Machine-learning estimates, not calculations

h-BN in P63/mmc, Sc on B's site next to interstitial H; ML-hybrid DFT (HSE06); E_bind for Fermi level at the conduction band minimum (energy cost of separating the pair) 0.8 eV
2H-tungsten diselenide, magnesium–vacancy complex (MgW–VSe); ML-estimated hybrid DFT (HSE06); E_bind for neutral defects (energy cost of separating the pair) 1.43 eV
wurtzite gallium nitride, copper–niobium complex (CuGa–NbGa); estimated hybrid DFT (HSE06) (remark: shallow levels aren't counted); (0/-) charge transition level above the VBM 2.96 eV
baddeleyite-type hafnia, aluminum–boron complex (AlHf–BHf); surrogate hybrid DFT (HSE06); E_bind for (Al_Hf–B_Hf)• formed from Al_Hf× + B_Hf• (energy cost of separating the pair) 1.5 eV
cubic Y2O3 in Ia-3, C on O's site next to interstitial F; ML-estimated hybrid DFT (HSE06) (remark: shallow levels aren't counted); (3+/+) charge transition level above the VBM 2.97 eV
MgO in Fm-3m, La on Mg's site next to Na on Mg's site; ML-hybrid DFT (HSE06) (remark: shallow levels aren't counted); (+/0) charge transition level above the VBM 0.02 eV
monoclinic ZrO2 in P21/c, Nb on Zr's site next to W on Zr's site; ML-hybrid DFT (HSE06) (remark: shallow levels aren't counted); (2+/+) charge transition level above the VBM 3.35 eV
4H-SiC in P63mc, In on Si's site next to P on C's site; surrogate hybrid DFT (HSE06); E_bind for Fermi level at the valence band maximum (energy cost of separating the pair) 0.09 eV